These calculated values have been blurred a little, so none is exact.

For the ΔΦ_Bn for an amorphous Ti0.50Si0.50 contact on Si (wide sample 6) with As in place of the Si atom at site 22 in the film (adjacent to 5 Ti and 2 Si), the approximate HSE06 with spin–orbit coupling value is about 0.0 eV.
The entry for Si-site Ga at the junction of amorphous Ti0.50(Si,Ge)0.50 with Si0.5Ge0.5 (wide sample no. 7, plane 2, site no. 1, local environment: 2 Ge, 2 Si) records the approximate r2SCAN (VASP, relaxed, k points: 3) ΔΦ_Bn as 0.1 eV.
At the approximate HSE06 with spin–orbit coupling level, the ΔΦ_Bn for the S dopant occupying Si site 2 in plane 1 of an amorphous Ti0.50Si0.50 contact to Si (2 Ti and 3 Si nearest neighbors, sample 13) is about -0.13 eV.
Approximate r2SCAN (VASP, relaxed) ΔΦ_Bn for substitutional P on Ge site 6 (3 Ti, 1 Ge and 2 Si neighbors) in the amorphous Ti0.33(Si,Ge)0.67 contact film on Si0.5Ge0.5 (sample 3): about -0.03 eV.
Checked the approximate r2SCAN (VASP, relaxed) ΔΦ_Bn for In for Si in plane 3 (site 4, with 4 Si as neighbours) at a contact of amorphous Ti0.50Si0.50 on Si, sample 14 and got 0.2 eV.
